Estimates, from a fitted model

# ML-estimated energy gap [electronvolts]; ML-estimated static dielectric constant; ML-estimated volume per atom [Å³]
BiI₁.₂Br₁.₈, 2.2 10 37.8
La2Zn3O6, 3.8 22 13.49
CsTi₀.₂₇W₁.₇₃O₆ (#227), 3.3 26 15.55
KGaI₄O₁₂, 4.1 10 15.65
Fe₂CrI₂O₁₁, 1.9 13 13.75
Zn₃Tl₂S₄ (#15), 2.5 20 22.5
AgBi(BaO3)2, 1.1 24 15.31
Ga₁.₅Sb₀.₅Se₀.₀₃, 0.73 32 22.2